Machine-learning estimates, not calculations

compound	functional	remark	work of separation [J/m²]
trigonal SrZn<sub>2</sub>P<sub>2</sub>(0001) deposited on trigonal GST(0001)	ML-predicted r2SCAN+rVV10	-	0.5
I4/m Nb5Te4(110) on Im-3m W(110)	ML-predicted r2SCAN+rVV10	-	2.38
hexagonal LaGa<sub>2</sub>(10-11) deposited on rhombohedral germanium telluride (11-20)	ML-predicted r2SCAN+rVV10	this method failed a lab check: work of separation	1.25
molybdenum(110)/lanthanum indate (010)	ML-predicted r2SCAN+rVV10	this method failed a lab check: a work of adhesion's change between two substrates	2.87
cobalt(0001)/Hf-terminated strontium hafnate (010)	ML-predicted r2SCAN+rVV10	this method failed a lab check: a work of adhesion's change between two substrates	1.52
Fm-3m LaSb(100) on I4/mmm In(001)	ML-predicted r2SCAN+rVV10	-	0.91
vanadium(110)/lead fluoride (110)	ML-predicted r2SCAN+rVV10	this method failed a lab check: a work of adhesion's change between two substrates	1.83
orthorhombic nickel monosilicide (001) deposited on tetragonal potassium tetrachloroplatinate (201)	ML-predicted r2SCAN+rVV10	this method failed a lab check: work of separation	0.51
trigonal nickel ditelluride (0001) deposited on rhombohedral PtTe(0001)	ML-predicted r2SCAN+rVV10	-	0.69
rhombohedral calcium cyanamide (01-12) deposited on tetragonal SrTiN<sub>2</sub>(001)	ML-predicted r2SCAN+rVV10	-	0.57
rhombohedral HgIn(01-12) deposited on α-Al(110)	ML-predicted r2SCAN+rVV10	-	1.2
trigonal Co<sub>2</sub>AlSi<sub>2</sub>(11-20) deposited on α-Al(110)	ML-predicted r2SCAN+rVV10	-	2.26
tetragonal dihafnium silicide (001) deposited on cubic TiW(110) [bcc (110)]	ML-predicted r2SCAN+rVV10	-	4.08
trigonal BaMg<sub>2</sub>As<sub>2</sub>(0001) deposited on cubic lanthanum aluminate (110)	ML-predicted r2SCAN+rVV10	-	1.07
wurtz-stannite Cu<sub>2</sub>CdSiS<sub>4</sub>(110) deposited on orthorhombic magnesium orthosilicate (100)	ML-predicted r2SCAN+rVV10	-	0.84
orthorhombic RuGa<sub>2</sub>(010) deposited on cubic copper(I) iodide (111)B	ML-predicted r2SCAN+rVV10	-	0.77
cubic barium selenide (100) deposited on trigonal lanthanum oxide (0001)	ML-predicted r2SCAN+rVV10	-	0.64
P4/nmm PbClF(001) on Fm-3m AgBr(111)	ML-predicted r2SCAN+rVV10	-	0.33
Pnma PdGe(111) on Pm-3m MgAu(110)	ML-predicted r2SCAN+rVV10	-	2.07
monoclinic magnesium metavanadate (10-1) deposited on β-NaN<sub>3</sub>(11-20)	ML-predicted r2SCAN+rVV10	-	0.55
face-centered cubic silver(100) deposited on zinc-blende beryllium telluride (110)	ML-predicted r2SCAN+rVV10	this method failed a lab check: work of separation	0.77
tetragonal MnIr(112) deposited on trigonal GST(0001)	ML-predicted r2SCAN+rVV10	this method failed a lab check: work of separation	1.72
cubic LaPt<sub>2</sub>(111) deposited on L12 ScRh<sub>3</sub>(100)	ML-predicted r2SCAN+rVV10	-	4.11
α-Ta(100) deposited on cubic chromium nitride (100)	ML-predicted r2SCAN+rVV10	this method failed a lab check: work of separation	2.83
orthorhombic dicesium trisulfide (110) deposited on rhombohedral RbDyS<sub>2</sub>(0001)	ML-predicted r2SCAN+rVV10	-	0.47
rhombohedral copper aluminum oxide (01-12) deposited on orthorhombic SrN<sub>6</sub>(011)	ML-predicted r2SCAN+rVV10	-	0.67
Im-3m W(110) on P42/mnm SnO2(100)	ML-predicted r2SCAN+rVV10	this method failed a lab check: work of separation	3.33
cubic tantalum carbide (100) deposited on MoSi2-type TaNi<sub>2</sub>(112)	ML-predicted r2SCAN+rVV10	-	4.32
tetragonal titanium aluminide (001) deposited on tetragonal barium titanate (100)	ML-predicted r2SCAN+rVV10	this method failed a lab check: work of separation	4.09
fcc lead(110) deposited on tetragonal Mo<sub>5</sub>Ge<sub>3</sub>(110)	ML-predicted r2SCAN+rVV10	-	1.99
rhombohedral lanthanum aluminate (10-14) deposited on cubic copper(I) chloride (110)	ML-predicted r2SCAN+rVV10	-	0.79
Pu2C3-type yttrium sesquicarbide (100) deposited on orthorhombic Cs<sub>2</sub>Se<sub>3</sub>(010)	ML-predicted r2SCAN+rVV10	this method failed a lab check: work of separation	1.42